| Crystal | Space group | Case | Theory | Remark | Result |
|---|---|---|---|---|---|
| (101) orthorhombic KGaO2 surface | Pnma, no. 62 | - | ML-r2SCAN | - | ionisation energy 4.28 eV |
| Pd | Fm-3m | dilute Sr solute | ML-r2SCAN | - | enthalpy of dissolution of the solute from its elemental form -0.58 eV |
| tetragonal NbO(AsO4) | P4/n, no. 85 | - | ML-HSE06 | without LO-TO splitting | highest optical phonon frequency at Γ 1015 cm-1 |
| interface of AlSb0.625As0.375 with Al0.5Ga0.5As0.625Sb0.375, pseudomorphic on GaSb(001) | - | - | ML-HSE06 + spin-orbit coupling | this method failed a lab check | CBO (Al0.5Ga0.5As0.625Sb0.375 − AlAs0.375Sb0.625) -0.25 eV |
| Ru | P63/mmc | dilute Y solute | ML-r2SCAN | - | enthalpy of dissolution of the solute from its elemental form 1.63 eV |
| tetragonal LuFe2Mo2 | I4/mmm, no. 139 | - | ML-PBEsol | - | electrical resistivity at 300 K 34.3 μΩ·cm |
| orthorhombic CdHfSe3 | Pnma, no. 62 | vacancy-mediated Se self-diffusion, ion charge: -2, path: the easiest | ML-HSE06 on a learned potential's paths | - | diffusion barrier 1.17 eV |
| monoclinic Ba2N2Te | C2/c, no. 15 | - | ML-r²SCAN+rVV10 | - | estimated band gap 0.67 eV |
| RuTi on an a-Al2O3 substrate, with 4.5 O/nm² at the interface | - | - | ML-r2SCAN | a learned potential made the glass | work of separation with slabs frozen at the interface geometry 3.06 J/m² |
| orthorhombic Bi2Sr2O5 | Pbam, no. 55 | 300 K | ML-r2SCAN | - | isotope-pure lattice thermal conductivity (LTC) 2.41 W/m-K |
| orthorhombic Zr2NbBeB5 | Amm2, no. 38 | - | ML-r2SCAN | - | bulk modulus 240 GPa |
| amorphous Ga54Y36W10 oxide | - | - | ML-r²SCAN+rVV10 | a learned potential made the glass | formation energy -2.70 eV atom⁻¹ |
| ZnTiN2 | I41/amd | (100) surface | ML-r2SCAN | - | ionisation energy 4.28 eV |
| Ca5Ga5Ni3Ag2 | P-62m | - | ML-r2SCAN | - | formation enthalpy -0.36 eV atom⁻¹ |
| largely disordered HfIr on an a-Al2O3 substrate | - | - | ML-r2SCAN | a learned potential made the glass | work of separation with slabs frozen at the interface geometry 3.99 J/m² |
| interface of Sr0.5Ba0.5TiO3 with NaTaO3, pseudomorphic on LaScO3(001) | - | - | an ML model of a dielectric-dependent hybrid + spin-orbit coupling | this method failed a lab check | CBO (NaTaO3 − Ba0.5Sr0.5TiO3) 0.37 eV |